Within ML-r2SCAN+rVV10, Pd (111) in contact with Ta2Si (101) (remark: this method failed a lab check) is found to have a work of interfacial separation per unit area of 4.88 J/m2.